Estimates, from a fitted model

Columns: ML-estimated E_g [electron-volts]; ML-estimated hardness [GPa]; ML-estimated Debye temperature Θ_D [kelvin]; ML-estimated shear modulus [GPa]; ML-estimated thermal conductivity [W/(cm K)]
AlClO₂ | 4.5, 4.8, 460, 38.1, 0.068
Sn₀.₉₅Ge₀.₀₅Se | 0.8, 0.74, 190, 18.2, 0.0118
BaFBiS₂ | 1.2, 1.3, 210, 23.8, 0.0121
CsCuS3.84Bi2Te0.16 | 0.76, 1.3, 190, 18.5, 0.00413
Cs₀.₀₂Rb₂.₉₈TaO₈ | 4.4, 1.6, 220, 13.3, 0.0096
S₀.₀₅P₀.₉₅ | 1.4, 2.9, 310, 15.9, 0.069
Li2ZnSiS4 | 4.0, 3.0, 370, 22.1, 0.0376
Mg0.7Ni0.3P2O6 (space group C2/c) | 5.5, 7.8, 580, 49.3, 0.0431
BiNaS₆Ti₂ | 1.1, 1.8, 260, 22.5, 0.0081
Cd₃As₁.₄₆P₀.₅₄ | 0.16, 1.8, 190, 21.9, 0.0153
Cd₀.₉₂Al₀.₀₈Cr₂S₃.₈₈ | 1.6, 4.2, 310, 33.3, 0.0402
As2S0.6Se2.4 (space group Pnma) | 1.8, 0.47, 180, 12.8, 0.0118
In₁.₁₃Ga₀.₈₇HgSe₄ | 1.7, 1.8, 190, 18.4, 0.0103
ZnZrSe₃ | 1.3, 2.1, 220, 21.1, 0.0147
AgCrSeO | 1.0, 2.7, 220, 30.4, 0.0087
FeGe₄As₄ | 0.58, 5.4, 340, 49.7, 0.0242